Within ML-r2SCAN with HSE06 band edges, Sn replacing Sb in orthorhombic CdSbS$_2$Cl (space group Pnma) (remark: further charges may be stable) is found to have a (0/-1) level relative to the valence band maximum of 0.69 eV.
Within ML-r2SCAN+rVV10, the interface between Au (111) and V$_2$O$_5$ (001) (remark: this method failed a lab check) is found to have an interfacial work of separation of 0.48 J m-2.
Within an ML model of a learned potential, amorphous Si78Y13La9 oxide is found to have a mass per unit volume of 2.94 g/cm3.
Within ML-r2SCAN+rVV10 with HSE06 band edges, the interface between CuAu (101) and PbO (001) is found to have an electron Schottky barrier of 0.88 eV.
the tetragonal CdInAlS$_4$(100) surface (space group I-4) was studied in ML-r2SCAN+rVV10, where its specific surface energy equals 0.70 J m-2.
Within ML-r2SCAN meta-GGA, a-Si$_{0.8}$Mg$_{0.2}$O$_{0.938}$N$_{0.575}$ (remark: a learned potential made the glass) is found to have a dielectric constant κ (static) of 6.99.
rhombohedral Na$_3$YFe$_{10}$O$_{18}$ (space group R-3) was studied in ML-r2SCAN+U+rVV10, where its avg. m$_h$* equals 2.62 m_0.
Na5Mg3V6RuO18 (space group P1) was studied in ML-r2SCAN meta-GGA (remark: without LO-TO splitting), where its highest-frequency Γ mode without LO–TO splitting equals 730 1/cm.
Within ML-r2SCAN+rVV10, rhombohedral P$_4$S$_{10}$ (space group R3c) is found to have an electron effective mass of 2.24 m_0.
Within ML-r2SCAN meta-GGA, an isolated Ga solute atom in face-centered tetragonal In is found to have a solution energy relative to the elemental solute of 0.41 eV.
monoclinic RbCuSiS$_3$ (space group C2/m) was studied in ML-r2SCAN+rVV10, where its heat of formation equals -0.90 eV/atom.
tetragonal TaFe$_2$Co (space group P4/mmm) was studied in ML-r2SCAN meta-GGA, where its estimated band-gap energy equals 0.00 eV.
Within ML-GGA-PBEsol, the monoclinic YCo$_2$B$_2$(001) surface (space group C2/c) is found to have a specific surface energy of 2.28 J m-2.
cubic MgTi$_3$B (space group Pm-3m) was studied in ML-r2SCAN meta-GGA, where its electrical resistivity at 300 K equals 63 μΩ cm.
Within ML-r2SCAN+rVV10, the (0001) surface of Ca2As (space group P-3m1) is found to have an electron work function of 3.10 eV.
Within ML-r2SCAN meta-GGA, monoclinic Si$_9$O$_4$N$_6$ (space group P2$_1$) is found to have an ε$_s$ of 7.9.
Within ML-r2SCAN meta-GGA, tetragonal V$_5$Ru$_4$Ag (space group P4/mmm) is found to have a G-modulus of 85 GPa.
Within ML-r2SCAN+U, triclinic Lu$_5$Ni$_2$O$_{12}$ (space group P1) is found to have an electron effective mass of 8.4 m_0.
the VGe$_2$/c-BN (001) interface was studied in ML-r2SCAN with HSE06 band edges (remark: this method failed a lab check), where its electron Schottky barrier equals 3.10 eV.
a-C$_{87}$H$_{13}$ (at.%, 3.318 g/cm3) was studied in ML-r2SCAN+rVV10 (remark: a learned potential made the glass), where its formation energy relative to the pure elements equals 0.52 eV/atom.
Within ML-r2SCAN+rVV10, the Ti$_3$Se$_4$ homobilayer (remark: this method failed a lab check) is found to have a work of adhesion of 0.361 J m-2.
Within ML-r2SCAN meta-GGA, the hexagonal HoIrIn(10-10) surface (space group P-62m) is found to have a specific surface energy of 1.39 J m-2.
Within an ML model of a dielectric-dependent hybrid + spin-orbit coupling, β-(Al$_x$Ga$_{1-x}$)$_2$O$_3$ (x = 0.375)/β-(Al$_x$In$_{1-x}$)$_2$O$_3$ (x = 0.75) (substrate: β-Al$_{1.25}$Ga$_{0.75}$O$_3$(−201)) (remark: this method failed a lab check) is found to have a conduction band lineup (β-Al$_{1.5}$In$_{0.5}$O$_3$ measured from β-Al$_{0.75}$Ga$_{1.25}$O$_3$) of 0.27 eV.
Within ML-r2SCAN meta-GGA, hexagonal CaZr$_2$BeN$_3$ (space group P6$_3$mc) is found to have a heat of formation of -1.55 eV/atom.